Machine-learning estimates, not calculations

{"compound": "Pnma Co2Si(101) on Pm-3m YZn(100)", "method": "ML-predicted r2SCAN+rVV10", "interface separation energy [J/m²]": 3.8}
{"compound": "P4/mbm Mo3B2(201) on F-43m NiMnSb(110)", "method": "ML-predicted r2SCAN+rVV10", "interface separation energy [J/m²]": 3.41}
{"compound": "Gd₂Ti₂O₇(100) deposited on BaS₃(001)", "method": "ML-predicted r2SCAN+rVV10", "interface separation energy [J/m²]": 0.94}
{"compound": "Pnma Sr3SiO(010) on Fd-3m Lu2Ti2O7(100)", "method": "ML-predicted r2SCAN+rVV10", "interface separation energy [J/m²]": 2.25}
{"compound": "I41/amd Sn(100) on F-43m InSb(110)", "method": "ML-predicted r2SCAN+rVV10", "remark": "this method failed a lab check: work of separation", "interface separation energy [J/m²]": 0.64}
{"compound": "Pm-3m HfIr3(111) on P-3m1 Ba5Nb4O15(0001)", "method": "ML-predicted r2SCAN+rVV10", "remark": "this method failed a lab check: work of separation", "interface separation energy [J/m²]": 1.44}
{"compound": "TmMg(110) deposited on Ba₃SnO(110)", "method": "ML-predicted r2SCAN+rVV10", "interface separation energy [J/m²]": 0.96}
{"compound": "Ta₂GaC(0001) deposited on NbIr₃(111)", "method": "ML-predicted r2SCAN+rVV10", "interface separation energy [J/m²]": 5.92}
{"compound": "Pd₇Se₄(010) deposited on Si(111)", "method": "ML-predicted r2SCAN+rVV10", "remark": "this method failed a lab check: work of separation", "interface separation energy [J/m²]": 2.63}
{"compound": "cubic GaN(110) deposited on Li₃PO₄(100)", "method": "ML-predicted r2SCAN+rVV10", "interface separation energy [J/m²]": 0.64}
{"compound": "HfH₂(112) deposited on NbP(103)", "method": "ML-predicted r2SCAN+rVV10", "interface separation energy [J/m²]": 2.61}
{"compound": "Ni₂Si(101) deposited on NbSi₂(0001)", "method": "ML-predicted r2SCAN+rVV10", "interface separation energy [J/m²]": 3.97}
{"compound": "ZrNi₃(101̄0) deposited on CoPt(100)", "method": "ML-predicted r2SCAN+rVV10", "interface separation energy [J/m²]": 4.26}
{"compound": "Ta(110) deposited on CuS₂(110)", "method": "ML-predicted r2SCAN+rVV10", "interface separation energy [J/m²]": 4.31}
{"compound": "Nb₄AlC₃(0001) deposited on Ta₂C(011̄1)", "method": "ML-predicted r2SCAN+rVV10", "interface separation energy [J/m²]": 4.85}
{"compound": "I-42d CuBS2(101) on Pnma SrCaSn(100)", "method": "ML-predicted r2SCAN+rVV10", "interface separation energy [J/m²]": 1.45}
{"compound": "Zr₂Si(101) deposited on HoHg(110)", "method": "ML-predicted r2SCAN+rVV10", "interface separation energy [J/m²]": 2.55}
{"compound": "Y₂C(0001) deposited on B₆As(0001)", "method": "ML-predicted r2SCAN+rVV10", "remark": "this method failed a lab check: work of separation", "interface separation energy [J/m²]": 3.36}
{"compound": "Y(0001) on ZrO2(210) (polar orthorhombic hafnia structure)", "method": "ML-predicted r2SCAN+rVV10", "remark": "this method failed a lab check: a work of adhesion's change between two substrates", "work of interfacial separation per unit area [J/m²]": 2.29}
{"compound": "Ca₂SnO₄(010) deposited on AgCuS(010)", "method": "ML-predicted r2SCAN+rVV10", "interface separation energy [J/m²]": 0.79}
{"compound": "Pt(111) bonded to LiTaO₃(112̄0)", "method": "ML-predicted r2SCAN+rVV10", "remark": "this method failed a lab check: a work of adhesion's change between two substrates", "work of interfacial separation per unit area [J/m²]": 1.33}
{"compound": "P4/mmm TiAl(001) on I-42m Cu2CdGeSe4(001)", "method": "ML-predicted r2SCAN+rVV10", "remark": "this method failed a lab check: work of separation", "interface separation energy [J/m²]": 3.45}
{"compound": "ScVO₄(110) deposited on ZnSb₂O₆(100)", "method": "ML-predicted r2SCAN+rVV10", "interface separation energy [J/m²]": 2.08}
{"compound": "TiSi(001) deposited on ZrSi(001)", "method": "ML-predicted r2SCAN+rVV10", "interface separation energy [J/m²]": 2.57}
{"compound": "TaB₂(0001) deposited on Ti₅Al₂C₃(0001)", "method": "ML-predicted r2SCAN+rVV10", "interface separation energy [J/m²]": 7.33}
{"compound": "Sr₂SnS₄(100) deposited on rhombohedral LaAlO₃(101̄4)", "method": "ML-predicted r2SCAN+rVV10", "interface separation energy [J/m²]": 0.79}
{"compound": "I4/mmm Pt2Si(101) on P2/c ScNbO4(010)", "method": "ML-predicted r2SCAN+rVV10", "remark": "this method failed a lab check: work of separation", "interface separation energy [J/m²]": 0.73}
{"compound": "Fd-3m LaPt2(110) on Fm-3m Co2FeAl(110)", "method": "ML-predicted r2SCAN+rVV10", "interface separation energy [J/m²]": 3.29}
{"compound": "Y(0001) bonded to TiSi(001)", "method": "ML-predicted r2SCAN+rVV10", "remark": "this method has passed no lab check, and failed one on pairs that react", "work of interfacial separation per unit area [J/m²]": 2.77}
{"compound": "InGaAs₂(100) [zincblende (110)] deposited on Sc₂S₃(001)", "method": "ML-predicted r2SCAN+rVV10", "interface separation energy [J/m²]": 0.52}
{"compound": "I4/mmm TiH2(101) on Cmcm BaZnOS(110)", "method": "ML-predicted r2SCAN+rVV10", "remark": "this method failed a lab check: work of separation", "interface separation energy [J/m²]": 1.42}
{"compound": "Pt₂Si(101) deposited on WTe₂(001)", "method": "ML-predicted r2SCAN+rVV10", "interface separation energy [J/m²]": 0.84}